| Formula | Space group | System | Theory | Remark | Result |
|---|---|---|---|---|---|
| nickel containing dissolved thallium at 650 kelvin | - | - | ML-r2SCAN | - | ΔG_seg (bulk → GB) -0.97 eV |
| aluminum nitride (10-10)/BeAu interface | - | - | ML-r2SCAN with HSE06 band edges | this method failed a lab check | barrier height ΦBn 2.79 eV |
| HfPt2 | I4/mmm | (110)-oriented surface | ML-r2SCAN | - | electron work function 4.39 eV |
| Si16S31 | P1 | (111)-oriented surface | ML-r2SCAN+rVV10 | - | E_surf 0.22 J/m^2 |
| Mn3Ni on amorphous Al2O3 | - | - | ML-r2SCAN | a learned potential made the glass | work of separation with slabs frozen at the interface geometry 1.86 J/m^2 |
| Ba2Y2O5 | C2/m | tellurium interstitial | an ML model of the study of a defect (r2SCAN, against HSE06's band edges) | further charges may be stable | defect formation energy at mid-gap under the most favorable growth conditions 4.35 eV |
| ruthenium(0001)/lanthanum gallate (120) | - | - | ML-r2SCAN+rVV10 | this method failed a lab check | ideal work of separation 1.67 J/m^2 |
| CuCd8Al15O32 | R-3m | - | ML-r2SCAN | - | G 74 GPa |
| K3La2AcSe6 | C2/m | at T = 300 K | ML-r2SCAN+rVV10 | - | κ_lat without phonon-isotope scattering 2.39 W/mK |
| C13H20BrNO2 | P-1 | - | ML-r2SCAN+rVV10 | - | average electron effective mass 7.8 m₀ |
| CrWO4 | Cmmm | - | ML-PBEsol+U | - | static dielectric constant 21.5 |
| ThGdO4 | C2/c | - | ML-r2SCAN | - | electronic dielectric permittivity εel (r2SCAN meta-GGA) 4.57 |
| titanium scandium oxynitride glass (Ti0.68Sc0.32O0.736N0.736) | - | - | ML-r2SCAN with HSE06's shift | a learned potential made the glass; this method failed a lab check | predicted Tauc gap 3.01 eV |
| strontium telluride (100) [Fm-3m] covered by zinc diarsenide (100) [P21/c] | - | - | ML-r2SCAN+rVV10 with HSE06 band edges | - | VBO (ZnAs2 relative to SrTe) 0.74 eV |
| Pd5Pt6In | Immm | - | ML-r2SCAN | - | bulk modulus K 216 GPa |
| Sn0.41In0.38Si0.21Ox glass | - | - | ML-r2SCAN+rVV10 | a learned potential made the glass | tensile modulus 104 GPa |